Estimates for ideal, clean interfaces

Formula, Theory, Remark, Result
SrHCl(001) with a tetragonal YSi2(001) overlayer, estimated r2SCAN+rVV10, this method failed a lab check: work of separation, work of separation (WoS) 0.55 J/m²
Cu2ZnSiS4(010) with a SrBi2O4(100) overlayer, estimated r2SCAN+rVV10, -, work of separation (WoS) 0.35 J/m²
Fe3Al(100) with a ZrB2(10-11) overlayer, estimated r2SCAN+rVV10, -, work of separation (WoS) 5.04 J/m²
LiPd(0001) with a Zr5Al3C(10-10) overlayer, estimated r2SCAN+rVV10, -, work of separation (WoS) 3.57 J/m²
PrCd(100) with a Pt(100) overlayer, estimated r2SCAN+rVV10, -, work of separation (WoS) 4.85 J/m²
MoN(10−11) (δ-MoN type) with a Pt3Sn(111) overlayer, estimated r2SCAN+rVV10, "this method has passed no lab check, and failed one on pairs that react", interfacial cleavage energy 2.74 J/m²
PdHg(111) with a δ-NbN(100) overlayer, estimated r2SCAN+rVV10, -, work of separation (WoS) 1.76 J/m²
KZnF3(110) with a ZnSiAs2(110) overlayer, estimated r2SCAN+rVV10, -, work of separation (WoS) 0.99 J/m²